Machine-learning estimates for known or invented materials (not simulated directly).

When amorphous As89Ti11 oxynitride with 17% N is calculated with an ML model of a learned potential, the mass density is 3.9 g/cm^3.
When amorphous Si50La45Ti5 oxide is calculated with an ML model of a learned potential, the mass density is 4.4 g/cm^3.
We ran an ML model of a learned potential on amorphous Sb22Si25Ga14S39 and found that its mass density is 3.5 g/cm^3.
We ran an ML model of a learned potential on amorphous S-Ge-Si (18 at.% Ge and 10 at.% Si, balance S) and found that its mass density is 2.0 g/cm^3.
When amorphous Te-Si-S-Se (10 at.% Si, 10 at.% S and 9 at.% Se, balance Te) is calculated with an ML model of a learned potential, the mass density is 5.0 g/cm^3.
We ran an ML model of a learned potential on amorphous La2O3-SiO2-Y2O3 (molar ratio 41.1:45:14) and found that its mass density is 5.2 g/cm^3.
We ran an ML model of a learned potential on amorphous SiScTaON (20.4 at.% Si, 13.6 at.% Sc, 3.8 at.% Ta, 45.4 at.% O and 16.8 at.% N) and found that its mass density is 3.7 g/cm^3.
We ran an ML model of a learned potential on amorphous Sb91Sc9 oxynitride with 24% N and found that its mass density is 5.1 g/cm^3.